These calculated values have been blurred a little, so none is exact.

With the approximate r2SCAN (Ansatz, on VASP's structure, cells: 2) functional, the segregation energy E_seg from the bulk for the Si/amorphous Co₀.₅₀Si₀.₅₀ interface (sample 1) with As in place of Si at site 2 of layer 2 (neighboring atoms: 1 Co and 4 Si) works out to about -0.6 eV.
For Ga_Si at the a-Ti₀.₅₀Si₀.₅₀/Si contact (plane 2, site 3, 4 Si neighbours, sample 22), the segregation energy E_seg from the bulk expected from approximate r2SCAN (VASP, relaxed) is about -0.29 eV.
Going by approximate r2SCAN (VASP, relaxed), the segregation energy E_seg from the bulk for the Sb_Si defect coordinated to 1 Ge and 3 Si at site 1 in plane 4 of Si₀.₅Ge₀.₅/a-Ti₀.₃₃(Si,Ge)0.67 junction sample 4 should be about -0.25 eV.
The approximate r2SCAN (VASP, relaxed, k points: 6) value of the segregation energy E_seg from the bulk for Ga for Si in plane 4 (site 1, with 2 Ge and 2 Si as neighbours) at a contact of amorphous Ti0.62(Si,Ge)0.38 on Si0.5Ge0.5, sample 1 is about 0.3 eV.
Based on approximate r2SCAN (VASP, relaxed), the segregation energy E_seg from the bulk for the Si-site B impurity in the amorphous overlayer of Ti₀.₃₃(Si,Ge)0.67/Si₀.₅Ge₀.₅ contact sample #3 (site #2, neighbors Ti ×2, Ge ×3, Si ×1) is estimated at -0.16 eV.
Estimated segregation energy E_seg from the bulk for the a-Ti₀.₅₀Si₀.₅₀/Si contact with Si-site S in the film (wide sample #8, site #1, neighbors 4 × Ti, 3 × Si) (approximate r2SCAN (VASP, unrelaxed)): -1.51 eV.
Result for the Si-site B impurity in the amorphous overlayer of Ti₀.₃₃(Si,Ge)0.67/Si₀.₅Ge₀.₅ contact sample #4 (site #7, neighbors Ti ×4, Ge ×2, Si ×2), approximate r2SCAN (VASP, relaxed) level, segregation energy E_seg from the bulk: about -0.41 eV.
